Machine-learning estimates, not calculations

compound & functional & remark & separation work [J/m²] \\
\hline
tantalum trisulfide (10-2) with a lanthanum dihydride (111) overlayer & estimated r2SCAN+rVV10 & - & 1.72 \\
thulium oxyiodide (001) with a TiPtSn(100) overlayer & estimated r2SCAN+rVV10 & - & 0.54 \\
P2/c YTaO4(001) on I-42m Cu2ZnGeS4(001) & estimated r2SCAN+rVV10 & - & 0.88 \\
Pnma Ru2Si(010) on Immm CsS(101) & estimated r2SCAN+rVV10 & this method failed a lab check: work of separation & 1.22 \\
potassium hexachloroplatinate (111) with a vanadium aluminum carbide (0001) overlayer & estimated r2SCAN+rVV10 & this method failed a lab check: work of separation & 1.94 \\
yttrium phosphide (100) with a Sc5Si3(0001) overlayer & estimated r2SCAN+rVV10 & - & 1.5 \\
TiIr3(100) with a tantalum hemicarbide (10-10) overlayer & estimated r2SCAN+rVV10 & - & 6.47 \\
platinum(II) sulfide (101) with a HfRu(110) overlayer & estimated r2SCAN+rVV10 & this method failed a lab check: work of separation & 3.13 \\
cubic copper(I) iodide (110) with a tin(110) overlayer & estimated r2SCAN+rVV10 & this method failed a lab check: work of separation & 0.54 \\
Pnna BiTaO4(110) on C2/c LaNbO4(110) & estimated r2SCAN+rVV10 & - & 1.27 \\
zinc chloride (110) with a niobium monoboride (010) overlayer & estimated r2SCAN+rVV10 & this method failed a lab check: work of separation & 1.57 \\
beryllium sulfide (110) with a SrPd5(0001) overlayer & estimated r2SCAN+rVV10 & this method failed a lab check: work of separation & 1.42 \\